Machine-learning estimates, not calculations

When the Cr_{i}-Cu_{i} associate in cubic gallium(III) arsenide is calculated with estimated HSE, the E_b for (Cr_{i}-Cu_{i})[0] from Cr_{i}[0] + Cu_{i}[1+] + e⁻ (positive = bound) is 0.55 eV.
We ran ML-estimated HSE on the Li_{Ti}-Sb_{Ti} associate in rutile titania and found that its E_b for Fermi energy at mid-gap (positive = bound) is 0.2 eV.